According to ML-r2SCAN with HSE06 band edges, TaNi2/β-Ga2O3(100) (remark: this method failed a lab check) has a Schottky barrier height for electrons of 0.35 eV.
At the ML-r2SCAN with HSE06 band edges level, Zr2Cu on GaN(10-10) (remark: this method failed a lab check) shows a Schottky barrier height for electrons of 0.69 eV.
According to ML-r2SCAN with HSE06 band edges, W/α-Ga2O3(0001) (remark: this method failed a lab check) has a Schottky barrier height for electrons of 0.51 eV.
According to ML-r2SCAN with HSE06 band edges, NiZn on β-Ga2O3(100) (remark: this method failed a lab check) has a Schottky barrier height for electrons of 0.29 eV.
At the ML-r2SCAN with HSE06 band edges level, MgLa/AlN(10-10) (remark: this method failed a lab check) shows a Schottky barrier height for electrons of 2.53 eV.
At the ML-r2SCAN with HSE06 band edges level, Ru2B3/Ge(110) (remark: this method failed a lab check) shows a Schottky barrier height for electrons of 0.47 eV.
According to ML-r2SCAN with HSE06 band edges, YC2/AlN(000-1) (remark: this method failed a lab check) has a Schottky barrier height for electrons of 2.65 eV.
According to ML-r2SCAN with HSE06 band edges, Ta2AlC on β-Ga2O3(001) (remark: this method failed a lab check) has a Schottky barrier height for electrons of -0.06 eV.
According to ML-r2SCAN with HSE06 band edges, CaAl2 on GaN(000-1) (remark: this method failed a lab check) has a Schottky barrier height for electrons of 0.30 eV.
According to ML-r2SCAN with HSE06 band edges, Ta5Si3/H-terminated diamond(111) (remark: this method failed a lab check) has a Schottky barrier height for electrons of 4.82 eV.
At the ML-r2SCAN with HSE06 band edges level, NiAs2 on 4H-SiC(0001) (remark: this method failed a lab check) shows a Schottky barrier height for electrons of 1.21 eV.
At the ML-r2SCAN with HSE06 band edges level, Ti2Ga3/AlGaN2(0001) (remark: this method failed a lab check) shows a Schottky barrier height for electrons of 1.22 eV.